Estimates for ideal, clean interfaces

hexagonal Hf3Al3C5(0001)/monoclinic MgV2O6(001) junction by ML-estimated r2SCAN+rVV10 (remark: this method failed a lab check: work of separation) -> interface separation energy 2.79 J m-2
tetragonal Ba3TiS5(001)/cubic LaN(100) junction by ML-estimated r2SCAN+rVV10 -> interface separation energy 0.56 J m-2
orthorhombic Fe3Al2Si4(010)/trigonal Te(10-10) junction by ML-estimated r2SCAN+rVV10 (remark: this method failed a lab check: work of separation) -> interface separation energy 2.07 J m-2
Pa-3 CuS2(100) on Fm-3m Pd(110) by ML-estimated r2SCAN+rVV10 -> interface separation energy 2.18 J m-2
cubic AgBr(110)/cubic SrTiO3(100) junction by ML-estimated r2SCAN+rVV10 -> interface separation energy 0.73 J m-2
hexagonal Hf(0001)/tetragonal Pd4Se(100) junction by ML-estimated r2SCAN+rVV10 -> interface separation energy 4.96 J m-2
orthorhombic Ag2BaSnSe4(001)/cubic CsBr(110) junction by ML-estimated r2SCAN+rVV10 -> interface separation energy 0.24 J m-2
antiperovskite Ti3AlN(100)/rhombohedral Bi(0001) junction by ML-estimated r2SCAN+rVV10 -> interface separation energy 1.06 J m-2
Cmcm ScGe(010) on P63/mmc Be(10-11) by ML-estimated r2SCAN+rVV10 -> interface separation energy 2.25 J m-2
bcc Na(111)/C15 HfMo2(111) junction by ML-estimated r2SCAN+rVV10 -> interface separation energy 1.62 J m-2
cubic GeTe(100)/cubic ZnS(110) junction by ML-estimated r2SCAN+rVV10 -> interface separation energy 0.28 J m-2
cubic MgAu(100)/antifluorite Ir2P(110) junction by ML-estimated r2SCAN+rVV10 -> interface separation energy 3.05 J m-2
hexagonal TiB2(10-11)/hexagonal MoS2(0001) junction by ML-estimated r2SCAN+rVV10 (remark: this method failed a lab check: work of separation) -> interface separation energy 0.75 J m-2
Sn(100)/scheelite-structured LiYF4(112) interface by ML-estimated r2SCAN+rVV10 (remark: this method failed a lab check: a work of adhesion's change between two substrates) -> work of interfacial separation per unit area 0.28 J m-2
tetragonal MoO2(001)/rock-salt KI(110) junction by ML-estimated r2SCAN+rVV10 (remark: this method failed a lab check: work of separation) -> interface separation energy 0.53 J m-2
P4/mbm YB4(100) on Cmcm HfTe5(010) by ML-estimated r2SCAN+rVV10 -> interface separation energy 1.24 J m-2